Calculated results with some random noise added

α-quartz SiO2 in P3221, Ga on Si's site next to interstitial Li
functional: approximate HSE06 hybrid DFT
remark: Ga_Si–Li_i can rearrange into a lower defect
pair binding energy (neutral pair from neutral constituents, energy cost of separating the pair): 7.55 eV

AlLaO$_3$ in R-3c, No. 167, interstitial Fe ($\mathrm{Fe_{i}}$) diffusion, rhombohedral, 3+ charge state, unpaired electrons: 3
functional: approximate r2SCAN meta-GGA
E$_{mig}$ along [1 2 -1]: 2.36 eV

HfO$_2$ in Pca2$_1$, No. 29, complex formed by a Si atom occupying a Hf lattice site and a Sr atom occupying a Hf lattice site
functional: approximate HSE06 hybrid DFT
remark: some electrons of Si_Hf–Sr_Hf(-4) may be the host's own
pair binding energy (n-type limit, E$_F$ = E$_c$, energy cost of separating the pair): -0.4 eV

corundum (Al$_2$O$_3$), complex formed by a Si atom occupying an Al lattice site and an O self-interstitial
functional: approximate HSE06 hybrid DFT
pair binding energy (neutral pair from neutral constituents, energy cost of separating the pair): 3.73 eV

sinoite (N$_2$OSi$_2$), oxygen–silicon divacancy
functional: approximate HSE06 hybrid DFT
remark: v_O–v_Si(-3) may not be converged; v_Si(-3) may not be converged; v_Si can rearrange into a lower defect
pair binding energy ($\mathrm{Vac_{O}}^{0}$ + $\mathrm{Vac_{Si}}^{3-}$ -> ($\mathrm{Vac_{O}}$-$\mathrm{Vac_{Si}}$)$^{3-}$, energy cost of separating the pair): 2.76 eV

A-type La$_2$O$_3$, complex formed by a Ge atom occupying a La lattice site and H in an interstitial position
functional: approximate HSE06 hybrid DFT
pair binding energy ($\mathrm{Ge_{La}}^{+}$ + $\mathrm{H_{i}}^{+}$ -> ($\mathrm{Ge_{La}}$-$\mathrm{H_{i}}$)$^{2+}$, energy cost of separating the pair): 0.83 eV

bixbyite O$_3$Y$_2$, complex formed by an Al atom occupying an Y lattice site and a Ca atom occupying an Y lattice site
functional: approximate HSE06 hybrid DFT
acceptor level (0/−) above E$_v$: 1.7 eV

Cu$_2$O in Pn-3m, No. 224, interstitial Au ($\mathrm{Au_{i}}$) diffusion, cuprite, 1- charge state
functional: approximate HSE06 hybrid DFT
remark: The lowest form's or the saddle's largest moves, in the smaller cell and then in HSE06, add up to over 0.8 Å, so HSE06's value is less sure
3D migration barrier: 0.43 eV

C in Fd-3m, No. 227, interstitial Cl ($\mathrm{Cl_{i}}$) diffusion, diamond-cubic, 1- charge state
functional: approximate HSE06 hybrid DFT
remark: The program warned of excitonic_instability at the lowest form or on the highest hop, so an electronic state may not be the lowest; At the highest saddle the closed shell isn't the lowest electronic state; If the spin changes on the way, to 2 unpaired electrons, the barrier in r2SCAN could be as low as 2.56 eV; If the spin changes on the way, to 2 unpaired electrons, the barrier in HSE06 could be as low as 2.89 eV
3D migration barrier: 3.01 eV

MgO in Fm-3m, N on O's site next to a vacancy of Mg
functional: approximate HSE06 hybrid DFT
remark: N_O–v_Mg can rearrange into a lower defect
pair binding energy ($\mathrm{N_{O}}^{-}$ + $\mathrm{Vac_{Mg}}^{2-}$ -> ($\mathrm{N_{O}}$-$\mathrm{Vac_{Mg}}$)$^{3-}$, energy cost of separating the pair): -1.3 eV

AsGa, complex formed by a Cu atom occupying a Ga lattice site and an As vacancy defect
functional: approximate HSE06 hybrid DFT
remark: v_As can rearrange into a lower defect
pair binding energy (p-type limit, E$_F$ = E$_v$, energy cost of separating the pair): 1.53 eV

AlAs, complex formed by a Be atom occupying an Al lattice site and an Al vacancy defect
functional: approximate HSE06 hybrid DFT
remark: Be_Al–v_Al can rearrange into a lower defect
transition level (3−/4−) above E$_v$: 1.85 eV

SrTiO3 in I4/mcm, F migration by the interstitial mechanism, tetragonal, charge -1
functional: approximate HSE06 hybrid DFT
migration barrier within the (1 1 0) plane: 0.52 eV

GaP in F-43m, La migration by the interstitial mechanism, zinc-blende, charge +3
functional: approximate r2SCAN meta-GGA
3D migration barrier: 1.06 eV

zinc blende Si$_{0.5}$Ge$_{0.5}$, complex formed by a Sn atom occupying a Ge lattice site and F in an interstitial position, ordered mixed crystal
functional: approximate HSE06 hybrid DFT
remark: Sn_Ge–F_i(0) may not be converged; Sn_Ge(0) can rearrange into a lower defect; F_i can rearrange into a lower defect
pair binding energy (neutral pair from neutral constituents, energy cost of separating the pair): 0.37 eV

AlN, complex formed by a Hf atom occupying an Al lattice site and an O atom occupying a N lattice site
functional: approximate HSE06 hybrid DFT
pair binding energy (E$_F$ = E$_v$ + E$_g$/2, energy cost of separating the pair): -0.68 eV

Si, complex formed by Ga on a lattice site and Ga on a lattice site
functional: approximate HSE06 hybrid DFT
pair binding energy ($\mathrm{Ga_{Si}}^{-}$ + $\mathrm{Ga_{Si}}^{-}$ + 2 h⁺ -> ($\mathrm{Ga_{Si}}$-$\mathrm{Ga_{Si}}$)$^{0}$, energy cost of separating the pair): 0.98 eV

c-In$_2$O$_3$, complex formed by a N atom occupying an O lattice site and an O vacancy defect
functional: approximate HSE06 hybrid DFT
pair binding energy ($\mathrm{N_{O}}^{-}$ + $\mathrm{Vac_{O}}^{2+}$ -> ($\mathrm{N_{O}}$-$\mathrm{Vac_{O}}$)$^{+}$, energy cost of separating the pair): 1.26 eV

beta-N$_4$Si$_3$ in P6$_3$/m, No. 176, complex formed by a C atom occupying a N lattice site and a Ti atom occupying a Si lattice site
functional: approximate HSE06 hybrid DFT
double acceptor level (−/2−) above E$_v$: 4.85 eV

monoclinic O$_2$Zr in P2$_1$/c, No. 14, complex formed by a Cl atom occupying an O lattice site and an O vacancy defect
functional: approximate HSE06 hybrid DFT
donor level (+/0) below E$_c$: 0.56 eV

β-Ga2O3 in C2/m, S on O's site next to interstitial O
functional: approximate HSE06 hybrid DFT
transition level (0/2−) above E$_v$: 4.52 eV

rutile GeO2 in P42/mnm, Ga on Ge's site next to Si on Ge's site
functional: approximate HSE06 hybrid DFT
pair binding energy (E$_F$ = E$_v$ + E$_g$/2, energy cost of separating the pair): -0.08 eV

BN in F-43m, Co migration by the interstitial mechanism, zinc-blende, charge +1, unpaired electrons: 2
functional: approximate HSE06 hybrid DFT
3D migration barrier: 1.49 eV

GaN, complex formed by an Al atom occupying a Ga lattice site and a S atom occupying a N lattice site
functional: approximate HSE06 hybrid DFT
pair binding energy ($\mathrm{Al_{Ga}}^{0}$ + $\mathrm{S_{N}}^{+}$ -> ($\mathrm{Al_{Ga}}$-$\mathrm{S_{N}}$)$^{+}$, energy cost of separating the pair): -0.49 eV